Calculated results with some random noise added

Calculations on a V_N vacancy beside cadmium replacing a gallium atom in wurtzite GaN with approximate HSE06 yield a neutral binding energy of 4.75 eV.

Calculations on S replacing a C atom paired with a vacant C site in 4H-SiC with approximate HSE06 (remark: S_C–v_C(+4) may not be converged) yield a transition level above valence band (+4/+3) of 0.45 eV.

Calculations on a vacancy left by a missing O atom and the V_O defect side by side in hafnon, HfSiO4 with approximate HSE06 yield a fixed-charge binding energy for v_O(0) + v_O(0) → v_O–v_O(0) of 0.23 eV.

Calculations on the Hf_Al-V_Al complex in theta-Al2O3 (C2/m) with approximate HSE06 yield a 0/-1 level relative to the VBM of 1.43 eV.

With approximate HSE06, we obtain for a complex of a C_O substitution and a vacant oxygen site in monoclinic HfO2 (P21/c) a neutral binding energy of 3.93 eV.

With approximate HSE06, we obtain for B in place of one Si atom beside Au substituting for Si in diamond cubic Si (Fd-3m) (remark: at or just beyond a band edge in HSE06) a ε(+2/+1) referenced to the valence band edge of -0.32 eV.

With approximate HSE06, we obtain for Ti substituting for Ga beside Sn replacing a Ga atom in β-Ga2O3 (C2/m) a binding energy (Fermi level at the conduction band's bottom) of -0.2 eV.

Calculations on a vacant Zr site and one F atom in place of a host O atom side by side in zircon, ZrSiO4 with approximate HSE06 (remark: the host may rearrange around F_O–v_Zr(+1); the host may rearrange around v_Zr(0)) yield a binding energy for F_O(+1) + v_Zr(0) → F_O–v_Zr(+1) of 1.21 eV.